Output of a DFT surrogate for known or invented materials (not simulated directly).

## Ca6MnCo3P12O40 (C2/c)
ML-r2SCAN+U results
volume per atom: 12.2 Å^3/atom

## VCr2B (No. 63)
ML-DFT-r2SCAN results
volume per atom: 10.04 Å^3/atom